Learned estimates of DFT results for possibly hypothetical materials (not calculations).

We ran ML-r²SCAN on La12RhCu6 [Pm] and found that its total DOS at the Fermi energy is 0.95 per eV per atom.
We ran ML-r²SCAN on Na2RhIn [P4/mmm, No. 123] and found that its total DOS at the Fermi energy is 0.368 per eV per atom.